an ML model of a dielectric-dependent hybrid + SOC gives the SrHfO₃/CaSnO₃ interface, (001) orientation, at the in-plane lattice constant of SrZrO₃ (remark: this method failed a lab check) a valence band offset of SrHfO₃ with respect to CaSnO₃ of 0.13 eV. an ML model of a dielectric-dependent hybrid + SOC predicts that the β-Al₀.₇₅In₀.₂₅GaO₃/β-Al₁.₂₅In₀.₂₅Ga₀.₅O₃ interface, (001) orientation, at the in-plane lattice constant of β-Al₀.₅Ga₁.₅O₃ (remark: this method failed a lab check) has a valence band offset of β-Al₀.₇₅In₀.₂₅GaO₃ with respect to β-Al₁.₂₅In₀.₂₅Ga₀.₅O₃ of 0.19 eV.